Estimated by a model fitted to DFT

surrogate HSE06 run on h-BN (P63/mmc), Al on B's site next to Sn on B's site (remark: shallow levels aren't counted) finished: (+1/−1) charge transition level above the VBM = 3.32 eV